All values below are estimates from a machine-learned model of what the named method would give, not calculations or measurements. Some random noise has been added.

Based on ML-predicted r2SCAN, the relaxed work of separation for Ce(001) on C40-type TaSi2(10-11) with B at a dose of 9.0e14 cm^-2 trapped beneath the film (remark: not checked against measurements) is estimated at 3.0 J/m2.
The work of separation after relaxation obtained with ML-predicted r2SCAN+rVV10 for CrB-type NbB(111) coated with Tl(0001), with C impurities at 1.3e15 cm⁻² at the boundary (remark: this method has passed no lab check, and failed one on pairs that react) is 0.6 J/m2.
Density functional theory with ML-predicted HSE06 puts the defect-pair binding energy for a complex of Ba on the Sn sublattice and the Nb-on-Sn substitution at nearest-neighbour separation in SnO2 (remark: all defects neutral) at about 3.6 eV.
At the ML-predicted HSE06 level, the neutral-pair binding energy (positive when the pair is more stable than its separate neutral parts) for the nearest-neighbour pair of the Re-on-Al substitution and an interstitial N atom in Al2O3 (R-3c) is 3.6 eV.
Method: ML-predicted r2SCAN; property: segregation energy (final minus initial energy as the dopant leaves the semiconductor interior for the best interface site); structure: a single Ag interstitial at the junction of Ni3Si and Ge(001) (remark: an idealized interface); value: -2.0 eV.
